# Predictions of a model fitted to DFT for known or invented materials (not simulated directly)

BaLa4Si3O13 [P63], (10-10) surface by ML-r2SCAN meta-GGA → surface energy 1.13 J/m²
Mn6Si [Fmmm, orthorhombic] by ML-r2SCAN meta-GGA → energy of formation -0.09 eV per atom
NaInS2 [I4/mcm, tetragonal] by ML-r2SCAN meta-GGA (remark: without LO-TO splitting) → top optical phonon 336 cm⁻¹
amorphous Si25.2Al9.8O65 by an ML model of a learned potential → density 2.30 g/cm³
Mg6GaO8 [Fm-3m, cubic], V_Ga^{×} defect, Ga-rich limit by ML-r2SCAN meta-GGA → defect formation energy 8.07 eV
ScGa3 (10-14) [R-3m, rhombohedral] by ML-RPBE → adsorption energy of H by RPBE -0.01 eV
Immm LiC(112) grown on I4_1/amd TiO2(101) by ML-r2SCAN+rVV10 (remark: this method failed a lab check) → work of separation 0.89 J/m²
V2ZnAl3 (02-21) [R-3m, rhombohedral] by ML-r2SCAN meta-GGA → surface energy 1.76 J/m²
two-layer V2PtSe7 slab by ML-r2SCAN+rVV10 (remark: this method failed a lab check) → work of separation 0.343 J/m²
amorphous Zr19.6Y10.3Nb4.5O65.7 by ML-r2SCAN+rVV10 (remark: a learned potential made the glass) → Young's modulus 127 GPa
TiSb on an AlGaN2(0001) substrate by ML-r2SCAN meta-GGA → interface energy 0.10 J/m²
BaNi2Y8O15 [Cmc2_1, orthorhombic] by ML-r2SCAN+U → hole mass 12.7 m_e
amorphous Te64Zr32Ti4 oxide by ML-r2SCAN meta-GGA (remark: a learned potential made the glass) → static dielectric constant 18.8
amorphous GeSbSe (atomic ratio Ge:Sb:Se = 20:15:65) by ML-r2SCAN+rVV10 (remark: a learned potential made the glass) → formation energy -0.19 eV/atom
Cs2K20Rb3H25 [C2/m, monoclinic] by ML-r2SCAN meta-GGA → mean electron mass 0.71 electron masses
BaMn2BiAs [I4mm] by ML-HSE06 hybrid DFT → energy of formation -0.77 eV per atom
La2CdPtO6 [P21/c] by ML-r2SCAN and HSE06 → static permittivity 18.6
InAs0.1875P0.8125/Al0.75Ga0.25As0.25Sb0.75 interface on a (001) InP substrate by ML-HSE06 with spin–orbit coupling (remark: this method failed a lab check) → hole barrier from the first layer into the second -0.68 eV
C(111) (diamond type)–Ni(111) interface by ML-r2SCAN+rVV10 with HSE06 band edges → electron barrier 3.97 eV
I-42m Zr3GeO8(001) on P-3m1 HfS2(0001) by ML-r2SCAN+rVV10 (remark: this method failed a lab check) → work of separation 0.35 J/m²
La2CuO4 [P4/ncc, tetragonal], Cu diffusion via vacancies, ion charge: 2, path: the easiest by ML-r2SCAN on a learned potential's paths → migration barrier 1.72 eV
GaP0.3125Sb0.6875/AlAs interface on a (001) Al0.75Ga0.25As substrate by ML-HSE06 with spin–orbit coupling (remark: this method failed a lab check) → hole barrier from the first layer into the second 1.36 eV
BeAl2GeS6 [Cmc2_1, orthorhombic] by ML-HSE06+D3 → predicted band gap 2.67 eV
CuHgBeGaTe4 [I-4, tetragonal], temperature: 300 by ML-r2SCAN meta-GGA → mean lattice thermal conductivity with one isotope of each element at 300 K by the Boltzmann equation in r2SCAN 3.4 W/(m K)